Predictions of a model fitted to DFT (not calculations).

With ML-r²SCAN+rVV10, we obtain for Rb4AuBi2 [P-1] a density of states effective mass for electrons of 0.29 m₀.

With ML-r²SCAN+U, we obtain for RaLa12O19 [P63/mmc] a density of states effective mass for electrons of 0.75 m₀.